rubidium arsenide (RbAs) (P2₁2₁2₁), (101) surface plane | ML-r2SCAN | ionization potential: 1.82 eV
GaInS3 (P-3m1), (0001) surface | ML-r2SCAN+rVV10 | ionization potential: 7.07 eV
C₆H₁₀O₆(111) slab (C2) | ML-r2SCAN+rVV10 | ionization potential: 6.36 eV
yttrium scandium rhodium oxide (Y₃Sc₃Rh₂O₁₂) (Pc), (210) surface plane | ML-r2SCAN+rVV10 | ionization potential: 4.80 eV
thulium zirconium oxide (Tm₄Zr₃O₁₂) (P-1), (012) surface plane | ML-r2SCAN (remark: 4f levels left out) | ionization potential: 6.36 eV
strontium palladium tungsten sulfide (Sr₂PdWS₆) (P2₁/c), (010) surface plane | ML-r2SCAN | ionization potential: 5.67 eV
bismuth nickel sulfide (Bi₂Ni₂S₅) (C2/m), (111) surface plane | ML-r2SCAN+rVV10 | ionization potential: 5.01 eV
dicalcium diborate(100) slab (P2₁/c) | ML-r2SCAN | ionization potential: 5.77 eV
La2Te3 (R-3m), (0001) surface | ML-r2SCAN+D4 | ionization potential: 6.38 eV
francium silver arsenide (Fr₃Ag₃As₂) (R-3m), (10-17) surface plane | ML-r2SCAN+rVV10 | ionization potential: 2.71 eV
silver cadmium gallium selenide (AgCdGaSe₃) (Cm), (010) surface plane | ML-r2SCAN | ionization potential: 5.75 eV
barium lanthanum gallium telluride (Ba₂LaGaTe₅) (P-1), (10-2) surface plane | ML-r2SCAN+rVV10 | ionization potential: 4.72 eV
lead magnesium oxide (Pb₂MgO₃) (Cmc2₁), (100) surface plane | ML-r2SCAN | ionization potential: 5.10 eV
AgPtP₂O₈(01-1) slab (P-1) | ML-r2SCAN | ionization potential: 7.72 eV
NaRhO2 (R-3m), (01-15) surface | ML-r2SCAN+rVV10 | ionization potential: 3.53 eV
BaGdO₄B(112) slab (P2₁/m) | ML-r2SCAN+rVV10 | ionization potential: 5.07 eV
radium titanium oxide (Ra₃TiO₅) (P4/ncc), (101) surface plane | ML-r2SCAN | ionization potential: 3.89 eV
Co₂Te₃O₈(112) slab (I-42d) | ML-r2SCAN | ionization potential: 5.07 eV
Ca₂O₂Cl₂(31-1) slab (C2/m) | ML-r2SCAN | ionization potential: 6.16 eV
Mo₄Cu₃Li₃Sr₇O₁₆(102) slab (P1) | ML-r2SCAN+rVV10 | ionization potential: 2.64 eV
ZrThO4 (P4/mmm), (101) surface | ML-PBEsol | ionization potential: 6.42 eV
potassium chromium iridium sulfide (KCr₃Ir₂S₈) (C2/m), (100) surface plane | ML-r2SCAN | ionization potential: 3.36 eV
CrUP₄O₁₆(100) slab (C2/m) | ML-r2SCAN | ionization potential: 8.45 eV
AgBTe₂(110) slab (I-42d) | ML-r2SCAN | ionization potential: 5.15 eV